Surrogate-model predictions

* orthorhombic MoO3(100) covered by orthorhombic Pd3Te2(010): ML-r2SCAN+rVV10 (remark: this method failed a lab check: work of separation) work of separation 0.82 J/m²
* I41md TaAs(001) on P4/nmm WO3(001): ML-r2SCAN+rVV10 (remark: this method failed a lab check: work of separation) work of separation 2.14 J/m²